1. tetragonal Ir1 La1 Si1 [I41md], Ir/Si site exchange, charge: 0: ML-r2SCAN formation energy of a pair of neighbouring anti-site defects 1.69 eV
2. trigonal Co1 Nb1 Ru1 Sc1 [P-31m]: ML-r2SCAN plasma energy 3.26 eV
3. tetragonal Cd2 O1 S1 [I-42d]: ML-r2SCAN (remark: without LO-TO splitting) maximum zone-center phonon frequency (no LO-TO splitting) 430 1/cm
4. monoclinic P3 Sr1 (112) surface [C2/m], from the bulk band edges: ML-r2SCAN IP 4.08 eV
5. Ca in the Cu matrix (T = 850 K): ML-r2SCAN grain-boundary segregation free energy ΔG_seg -1.33 eV
6. ZrAs in contact with diamond (110): ML-r2SCAN with HSE06 band edges (remark: this method failed a lab check) n-SBH 4.31 eV
7. rhombohedral Au14 P1 Sb1 [R-3m]: ML-r2SCAN plasma energy 5.04 eV
8. SrCdS2 [Pnma], (102) surface: ML-r2SCAN+rVV10 surface energy γ 0.70 J/m2
9. trigonal Co3 Hf1 In3 Ru6 Y15 [P3m1]: ML-r2SCAN plasma energy 1.72 eV
10. Ba in the Rh matrix (T = 550 K): ML-r2SCAN grain-boundary segregation free energy ΔG_seg -2.17 eV
11. Au(111) on Zr-ended CaZrO3(010) (orthorhombic perovskite structure): ML-r2SCAN+rVV10 with HSE06 band edges n-SBH 2.96 eV
12. LaScO3–LaxBi1−xScO3 (x = 0.5) heterointerface (substrate: KTaO3(001)): an ML model of a dielectric-dependent hybrid + SOC (remark: this method failed a lab check) conduction band offset of La0.5Bi0.5ScO3 with respect to LaScO3 -1.50 eV
13. rhombohedral Ba3 La1 O9 Ru2 [R3]: ML-r2SCAN low-frequency dielectric constant 30.0
14. rhombohedral Cu1 Fe1 In2 S1 Te3 [R3c]: ML-r2SCAN compression modulus 45.0 GPa
15. tetragonal Co2 Fe1 Ir1 Ni2 [P4/mmm]: ML-r2SCAN estimated band gap 0.00 eV
16. Zn0.25Mg0.75S0.4375Te0.5625–CdS1−xTex (x = 0.125) heterointerface (substrate: InP(001)): ML-HSE06 + SOC (remark: this method failed a lab check) valence band offset of Zn0.25Mg0.75S0.4375Te0.5625 with respect to CdS0.875Te0.125 0.38 eV
17. Na5Li3Ti2S8 [C2/c]: ML-r2SCAN effective mass of holes 2.65 m_0
18. LiScSeS [P3m1], (0001) surface, from the bulk band edges: ML-HSE06 IP 4.53 eV
19. triclinic C14H22N2NiO4S4 [P-1]: ML-r2SCAN+rVV10 effective mass of holes 13.3 m_0
20. rhombohedral Ca3 La3 Sr1 Te16 Y9 [R3m]: ML-r2SCAN (remark: without LO-TO splitting) maximum zone-center phonon frequency (no LO-TO splitting) 200 1/cm
21. glassy Ta0.2Ge0.55Se0.25: ML-r2SCAN+rVV10 (remark: a learned potential made the glass) tensile modulus 67 GPa
22. glassy AlYOxNy (Al:Y = 88:12, O:N = 80:20): ML-r2SCAN (remark: a learned potential made the glass) static dielectric constant 10.2
23. In0.5Al0.1875Ga0.3125As/In0.4375Al0.25Ga0.3125As0.4375Sb0.5625 on GaAs(001): ML-HSE06 + SOC (remark: this method failed a lab check) conduction band offset of In0.4375Al0.25Ga0.3125As0.4375Sb0.5625 with respect to In0.5Al0.1875Ga0.3125As 0.23 eV
24. glassy Ge0.69B0.31O1.845: ML-r2SCAN+rVV10 (remark: a learned potential made the glass) tensile modulus 39.0 GPa